Machine-learning estimates, not calculations

ML-r²SCAN+rVV10 gives Zn(0001) in contact with TiO$_{2}$(001) (anatase type) (remark: this method failed a lab check: a work of adhesion's change between two substrates) a work of separation W$_{sep}$ of 0.59 J m⁻².
ML-r²SCAN+rVV10 predicts that R-3m NaN3(01-12) on I41/a SrWO4(001) has a work of separation W$_{sep}$ of 0.5 J m⁻².
ML-r²SCAN+rVV10 gives Li(110) in contact with cubic perovskite-type SrMoO$_{3}$(110) (remark: this method has passed no lab check, and failed one on pairs that react) a work of separation W$_{sep}$ of 1.61 J m⁻².
ML-r²SCAN+rVV10 gives Im-3m W(111) on P63mc ZnS(0001)A (remark: this method failed a lab check: work of separation) a work of separation W$_{sep}$ of 2.11 J m⁻².
ML-r²SCAN+rVV10 gives Zr$_{5}$Si$_{3}$(0001) (P6$_{3}$/mcm) on a SnSe(100) (Pnma) substrate (remark: this method failed a lab check: work of separation) a work of separation W$_{sep}$ of 2.05 J m⁻².
ML-r²SCAN+rVV10 predicts that GaAs(110) (F$\bar{4}$3m) on a CdS(100) (F$\bar{4}$3m) substrate has a work of separation W$_{sep}$ of 1.05 J m⁻².
ML-r²SCAN+rVV10 gives P63/mmc Ta3AlC2(0001) on F-43m InP(110) (remark: this method failed a lab check: work of separation) a work of separation W$_{sep}$ of 2.84 J m⁻².
ML-r²SCAN+rVV10 gives Pd$_{3}$Te$_{2}$(010) (Cmcm) on a Ni$_{3}$Ge(100) (Pm$\bar{3}$m) substrate a work of separation W$_{sep}$ of 3.2 J m⁻².
ML-r²SCAN+rVV10 predicts that TbAs(100) (Fm$\bar{3}$m) on a CaGa$_{4}$O$_{7}$(100) (C2/c) substrate (remark: this method failed a lab check: work of separation) has a work of separation W$_{sep}$ of 1.51 J m⁻².
ML-r²SCAN+rVV10 gives P-4m2 CdZnTe2(001) [zincblende (100)] on F-43m AlSb(110) a work of separation W$_{sep}$ of 0.5 J m⁻².
ML-r²SCAN+rVV10 predicts that ZnS(110) (F$\bar{4}$3m) on a GeTe(110) (Fm$\bar{3}$m) substrate has a work of separation W$_{sep}$ of 0.29 J m⁻².
ML-r²SCAN+rVV10 gives R-3m KLaO2(10-14) on Fm-3m NaI(100) a work of separation W$_{sep}$ of 0.4 J m⁻².
ML-r²SCAN+rVV10 predicts that P-3m1 SiTe2(0001) on Pm-3m TbMg(100) has a work of separation W$_{sep}$ of 2.95 J m⁻².
ML-r²SCAN+rVV10 predicts that I-42d CuInS2(101) on P-3m1 MgCl2(0001) has a work of separation W$_{sep}$ of 0.18 J m⁻².
ML-r²SCAN+rVV10 gives Pmmn TaNi3(100) on Fm-3m LaMg3(111) a work of separation W$_{sep}$ of 3.05 J m⁻².
ML-r²SCAN+rVV10 predicts that Im-3m Cr(111) on P63/mmc SrCuAs(0001) (remark: this method failed a lab check: work of separation) has a work of separation W$_{sep}$ of 1.7 J m⁻².
ML-r²SCAN+rVV10 gives Ba$_{2}$BiSbO$_{6}$(10$\bar{1}$4) (R$\bar{3}$) on an InOF(101) (Fddd) substrate a work of separation W$_{sep}$ of 1.58 J m⁻².
ML-r²SCAN+rVV10 gives Ga(010) in contact with rutile-type RuO$_{2}$(110) (remark: this method has passed no lab check, and failed one on pairs that react) a work of separation W$_{sep}$ of 2.23 J m⁻².
ML-r²SCAN+rVV10 predicts that Mo$_{2}$B(001) (I4/mcm) on a Bi$_{2}$GeO$_{5}$(100) (Cmc2$_{1}$) substrate (remark: this method failed a lab check: work of separation) has a work of separation W$_{sep}$ of 3.78 J m⁻².
ML-r²SCAN+rVV10 predicts that CuI(110) (F$\bar{4}$3m) on a CuInTe$_{2}$(110) (I$\bar{4}$2d) substrate has a work of separation W$_{sep}$ of 0.67 J m⁻².
ML-r²SCAN+rVV10 predicts that Pb(111) on Al2O3(11−20) (corundum structure) (remark: this method failed a lab check: a work of adhesion's change between two substrates) has a work of separation W$_{sep}$ of 0.47 J m⁻².
ML-r²SCAN+rVV10 gives NbO(100) (Pm$\bar{3}$m) on a Pt$_{6}$Si$_{5}$(001) (P2$_{1}$/m) substrate a work of separation W$_{sep}$ of 3.83 J m⁻².
ML-r²SCAN+rVV10 predicts that TiN(100) (Fm$\bar{3}$m) on an YMg(111) (Pm$\bar{3}$m) substrate has a work of separation W$_{sep}$ of 1.63 J m⁻².
ML-r²SCAN+rVV10 predicts that MoB(001) (I4$_{1}$/amd) on a Ga(100) (Cmce) substrate has a work of separation W$_{sep}$ of 2.55 J m⁻².